formula  symmetry  system  method  result
Na₅Sm₄Ge₄O₁₆F  I4̄  -  ML-DFT (r2SCAN)  vibrational energy at 0 K 61 meV atom⁻¹
Ge4Pd12P  R3m  -  ML-DFT (r2SCAN)  atomic volume 15 A^3/atom
CdCuSe₂  Pmc2₁  -  ML-DFT (r2SCAN)  Poisson coefficient 0.40
Ni9Al2Te  P4/mmm  -  ML-DFT (r2SCAN)  bare Drude plasma energy 2.3 eV
Mg3Cu2Hg2P4  P-3m1  (10-11) surface  ML-DFT (r2SCAN)  mean tensile surface stress (τ11 + τ22)/2 0.2 N/m
LaYHfNbMo₂C₅  P4mm  -  ML-DFT (r2SCAN)  optical reflectivity R at 550 nm 45 %
NiCu3  I4/mmm  -  ML-DFT (r2SCAN)  maximum Drude plasma frequency 6.2 eV
Ba₈Ru₄WTeO₂₄  C2/m  -  ML-DFT (r2SCAN)  energy advantage of parallel spin alignment over the best alternative arrangement -48 meV per magnetic atom
Cu₇As₈PtS₈  Pmn2₁  -  ML-DFT (r2SCAN)  Poisson coefficient 0.33
BMn2TiSi2O10  P21/m  -  ML-r2SCAN+U  Curie–Weiss temperature -11 K
RaAuIn2Ir  I4mm  -  ML-DFT (r2SCAN)  optical reflectivity R at 650 nm 59 %
LuMg₄Nb₂IrO₁₂  Pnma  neutral vacancy on the O sublattice  ML-DFT (r2SCAN)  total magnetic moment change ΔM upon vacancy formation 0.00 Bohr magnetons
EuGd2Se4  I-42d  -  ML-r2SCAN shifted to the HSE06 gap  long-wavelength birefringence 0.06
LaNi6Si2  R-3  -  ML-DFT (r2SCAN)  hyperbolic window width 0.00 eV
Li₃Cd₃TeS₂O₁₂F₃  P1̄  -  ML-r2SCAN+SOC  VB spin splitting 0.0 meV
La₆Zr₂SbSe₃  C2/m  -  ML-r2SCAN+rVV10  colour parameter L* 69